La2Tc3O9 (P-3c1) by ML-HSE → ε_inf 6.2